Estimated by a model fitted to DFT

ML-estimated HSE06 run on β-Si3N4 (space group P63/m), one Zr atom in place of a host Si atom paired with an extra C atom between lattice sites at nearest-neighbour distance (remark: shallow levels aren't counted) finished: transition level above valence band (0/-1) = 3.25 eV
ML-predicted HSE06 run on α-Al2O3, complex of S replacing an O atom and a V_Al vacancy (remark: shallow levels aren't counted) finished: ε(+4/+3) above the valence band maximum = 0.5 eV
surrogate HSE06 run on 4H-SiC, nearest-neighbour configuration of the Be interstitial and the Mg-on-Si substitution (remark: shallow levels aren't counted) finished: ε(+1/0) − E_V = 0.22 eV
ML-predicted HSE06 run on wurtzite ZnO (space group P63mc), Cu-on-Zn substitution paired with Zr at a site normally held by Zn at nearest-neighbour distance (remark: shallow levels aren't counted) finished: thermodynamic +2/+1 level above the valence band = 1.85 eV
ML-predicted HSE06 run on monoclinic HfO2, substitutional lanthanum on the hafnium sublattice beside a Fe_Hf substitution (remark: shallow levels aren't counted) finished: ε(+1/0) above the valence band maximum = 0.61 eV
surrogate HSE06 run on bixbyite In2O3, cobalt atom at an interstitial site beside sulfur on the oxygen site (remark: shallow levels aren't counted) finished: (+2/+1) level measured from the valence band maximum = 1.97 eV
ML-HSE06 run on rutile TiO2, K on Ti's site next to a vacancy of O (remark: shallow levels aren't counted) finished: transition level above valence band (+2/+1) = 0.58 eV
surrogate HSE06 run on zinc-blende BN, In occupying one B site next to a single C atom replacing N (remark: shallow levels aren't counted) finished: ε(+1/0) above the valence band maximum = 0.8 eV